Estimated by a model fitted to DFT

formula; theory; work of separation [J/m²]
I4/mcm Fe2B(001) on I4/m Ti5Se4(100); ML-predicted r²SCAN+rVV10; 2.11
R-3m MoB2(10-14) with a Pm-3m BaNbO3(110) overlayer; ML-predicted r²SCAN+rVV10; 1.54
Pm-3m HoRh(110) with an I4/mmm HfH2(101) overlayer; ML-predicted r²SCAN+rVV10; 2.3
P4/mmm BaNb4O6(001) with a P6/mmm NdGa2(0001) overlayer; ML-predicted r²SCAN+rVV10; 2.16